# Machine-learning estimates for materials that may not exist

YCdSbO in P4/nmm, neutral Cd vacancy, Cd-rich | ML-r2SCAN | E$_f$ 0.53 eV
Cs$_2$TeS$_4$ in C2/m, temperature: 300 | ML-r2SCAN+rVV10 | r2SCAN-BTE orientationally averaged lattice thermal conductivity at 300 K in the isotopically pure limit 1.00 W/m·K
tetragonal Pd$_4$Se(001) grown on orthorhombic BiGaO$_3$(100) | ML-r2SCAN+rVV10 (remark: this method failed a lab check) | separation work 1.45 J/m²
V$_5$PAl$_2$ in I4/mmm | ML-r2SCAN | plasma energy 2.93 eV